Surrogate-model predictions

Formula & Symmetry & Case & Method & Remark & Result \\
\hline
β-Ga$_{2}$O$_{3}$ & C2/m, #12 & Ti-Ti pair (TiGa–TiGa) & estimated DFT-HSE06 & - & binding energy ($\mathrm{Ti_{Ga}}$ (q = 0) + $\mathrm{Ti_{Ga}}$ (q = 0) → ($\mathrm{Ti_{Ga}}$–$\mathrm{Ti_{Ga}}$) (q = 0), energy cost of separating the pair) 0 eV \\
α-Al2O3 & R-3c & Cd on Al's site next to Li on Al's site & ML-estimated DFT-HSE06 & - & binding energy (Fermi level at the valence band maximum, energy cost of separating the pair) 0.07 eV \\
SiC & P63mc & In migration by the vacancy mechanism, 4H, on Si's site, paired with a vacancy of Si, charge 0 & estimated DFT-r2SCAN & - & migration barrier 5.95 eV \\
GaN & P63mc & Fe migration by the vacancy mechanism, wurtzite, on Ga's site, paired with a vacancy of Ga, charge -1 & surrogate DFT-r2SCAN & - & migration barrier 2.43 eV \\
HfO$_{2}$ & Pca2$_{1}$, #29 & W-Li pair ($\mathrm{W_{Hf}}$–$\mathrm{Li_{i}}$) & estimated DFT-HSE06 & shallow levels aren't counted & trap depth E$_{c}$ − E$_{t}$ (2+/+) 2.74 eV \\
monoclinic ZrO$_{2}$ & P2$_{1}$/c, #14 & Ge-Mn pair (GeZr–MnZr) & surrogate DFT-HSE06 & shallow levels aren't counted & trap depth E$_{c}$ − E$_{t}$ (-/2-) 2.34 eV \\
MgO & Fm-3m, #225 & K-Mn pair (KMg–MnMg) & ML-DFT-HSE06 & - & binding energy ($\mathrm{K_{Mg}}$ (q = -1) + $\mathrm{Mn_{Mg}}$ (q = -1) → ($\mathrm{K_{Mg}}$–$\mathrm{Mn_{Mg}}$) (q = -2), energy cost of separating the pair) -0.25 eV \\
Si & Fd-3m, #227 & diffusion of interstitial Ni, diamond-cubic, q=+1 & estimated DFT-r2SCAN & - & migration barrier 0.14 eV \\
wurtzite AlN & P6$_{3}$mc, #186 & O-Sn pair (ON–SnAl) & ML-DFT-HSE06 & - & binding energy ($\mathrm{O_{N}}$ (q = +1) + $\mathrm{Sn_{Al}}$ (q = +1) → ($\mathrm{O_{N}}$–$\mathrm{Sn_{Al}}$) (q = +2), energy cost of separating the pair) -0.88 eV \\
quartz (SiO$_{2}$) & P3$_{2}$21, #154 & Mg-Cu pair ($\mathrm{Mg_{Si}}$–$\mathrm{Cu_{i}}$) & estimated DFT-HSE06 & shallow levels aren't counted & trap depth E$_{c}$ − E$_{t}$ (0/-) 4.95 eV \\
InGaZnO$_{4}$ & P2/m, #10 & Si-O pair ($\mathrm{Si_{Zn}}$–$\mathrm{O_{i}}$), alloy with ordered site occupancy & estimated DFT-HSE06 & - & binding energy (Fermi level at the conduction band minimum, energy cost of separating the pair) 2.06 eV \\
Cu$_{2}$O & Pn-3m, #224 & diffusion of interstitial Pt, cuprite, q=+2 & ML-predicted DFT-r2SCAN & - & migration barrier 1.05 eV \\
bixbyite Y$_{2}$O$_{3}$ & - & vacancy-Li pair ($\mathrm{V_{O}}$–$\mathrm{Li_{i}}$) & surrogate DFT-HSE06 & shallow levels aren't counted & trap level E$_{t}$ − E$_{v}$ (3+/2+) 2.82 eV \\
bixbyite In$_{2}$O$_{3}$ & Ia-3, #206 & Cl-Mn pair ($\mathrm{Cl_{O}}$–$\mathrm{Mn_{i}}$) & estimated DFT-HSE06 & shallow levels aren't counted & trap depth E$_{c}$ − E$_{t}$ (2+/+) 0.5 eV \\
rhombohedral LaAlO$_{3}$ & R-3c, #167 & Ga-vacancy pair (GaO–VO) & ML-estimated DFT-HSE06 & shallow levels aren't counted & trap level E$_{t}$ − E$_{v}$ (+/0) 3.81 eV \\
BN & F-43m, #216 & As-O pair (AsB–ON) & ML-predicted DFT-HSE06 & - & binding energy ($\mathrm{As_{B}}$ (q = +2) + $\mathrm{O_{N}}$ (q = +1) → ($\mathrm{As_{B}}$–$\mathrm{O_{N}}$) (q = +3), energy cost of separating the pair) -2.31 eV \\